# Predictions of a model fitted to DFT for possibly hypothetical materials (not simulated directly)

BaCa4Ti4O13 in Fddd, #70 by ML-r²SCAN -> frequency of the most intense IR-active phonon 113 1/cm
Ag2InGa in R3m, #160 by ML-r²SCAN -> plasmonic figure of merit −ε′/ε″ at 633 nm 1.4
Mn2Cu4TePd8S in C2/m, #12 by ML-r²SCAN -> interband imaginary permittivity ε″ at 1.25 eV 29
Ti4GaZn in C2/m, #12 by ML-r²SCAN -> reflectance at 450 nm 53 %
MnAl2Fe3Ni2 in R-3m, #166 by ML-r²SCAN -> color coordinate L* 77
LaIn4CuGeAu10 in P4mm by ML-r²SCAN -> reflectance at 650 nm 72 %
Fe6Ga2Ir in R-3m, #166 by ML-r²SCAN -> μ_0M_s 1.70 T
V36CrSi23 in Pmm2, #25 by ML-r²SCAN -> V/N 13 A^3/atom